Machine-learning estimates, not calculations

{"compound": "Y2O3", "space_group": "Ia-3", "system": "Cu migration by the vacancy mechanism, bixbyite, on Y's site, paired with a vacancy of Y, charge -4", "method": "ML-estimated r²SCAN", "migration barrier [eV]": 2.28}
{"compound": "WC-type NTa", "system": "Co–vacancy pair moving on the N sublattice", "method": "ML-estimated r²SCAN", "migration barrier [eV]": 4.78}
{"compound": "WS2", "space_group": "P63/mmc", "system": "Sn migration by the interstitial mechanism, bulk 2H, charge +2", "method": "ML-estimated r²SCAN", "migration barrier [eV]": 1.52}
{"compound": "zinc-blende SZn", "system": "Ni diffusing interstitially, charge state +2", "method": "surrogate r²SCAN", "migration barrier [eV]": 0.72}